According to ML-DD-r2SCANH with spin-orbit coupling, Sc₄Ge₃O₁₂ (P-1) has a predicted band gap of 6.62 eV.

At the ML-r2SCAN level, Tl₁₂Cd₃Si₄As₂S₁₄ (C2/c) shows a shear modulus of 8.8 GPa.

At the ML-r2SCAN level, SrYON (P2₁/c) shows a hole mass of 1.51 m_e.

At the ML-r2SCAN level, HfAgAu₄ (C2/m) shows a formation energy of -0.33 eV/atom.